Estimates, from a fitted model

For each compound: ML-estimated static dielectric constant; ML-estimated bulk modulus B [GPa]
MgSr3Ta2O9, 27.4, 148
Nb3Pb2S8, 33.9, 63
KCl0.95F0.05 (Fm-3m), 4.84, 18.6
CsZr0.3W1.7O6, 25.5, 68
Al2Ti3AsBi5O19, 70, 95
RbNbTe1.4Se0.6O7, 32.0, 38.9
Ba5P2Ta2O15, 14.4, 80
SrK0.3Li1.7Ta2O7, 35.9, 112
Ge2H2S3 (P43212), 11.2, 12.9
Sr5Eu2Ta2HgO14, 25.0, 128
Na1.96Ag0.04S, 7.0, 30.4
Sr2Ce0.015Gd0.001YNbO6.032, 29.3, 140
Sm2Zr2TeO10, 18.9, 158
LuC3O3, 6.8, 74
HoOI, 11.5, 41.4
Sr2MnC2O7 (P-42_1m), 8.7, 76
Cs2V4SiPd3S12, 10.3, 28.7
Hf3O8Si, 16.4, 238
CeHCrO5, 11.1, 63
Bi0.39Y0.61VO4, 22.1, 123
SnZrO4, 17.4, 199
MoCl6, 6.2, 11.3
Li2Cu4P4O15 (C2/c), 7.0, 65
AgTa0.21Nb0.79O3, 214, 149
Gd4Ge3O12, 12.8, 119
CsAl2CN3, 8.8, 68
Ba1.92Nd0.04Ce0.032Dy0.008MgGe2O7, 8.8, 85
Eu4SeO5, 16.6, 122
DyScMoO6, 18.0, 136
NaFe(SO4)2, 8.5, 44.7
GaAg0.5Li0.5S2, 8.0, 59
SrZr0.99Cr0.01O3, 35.1, 156